## Ba3Ta2O8 (C2/c)
ML-r2SCAN0 results
predicted band gap Eg: 6.96 eV